Co5Nb4Sb5 (space group I-4) was studied in ML-r2SCAN+rVV10, where its estimated VBM–CBM gap equals 1.15 eV.